Estimates, from a fitted model

Columns: ML-estimated thermionic work function [eV]; ML-estimated bulk modulus [GPa]; ML-estimated Debye temperature [kelvins]; ML-estimated volume per atom [Å³]
cobalt digermanide = 4.8 143 400 14.4
Co0.2C0.8 = 5.1 207 790 8.4
orthorhombic Ba2Ta (Pmn2_1) = 2.4 17.6 110 41
MgCr2Se4 = 5.0 74 270 22
GaTeAsPbO7 = 5.4 56 290 14.3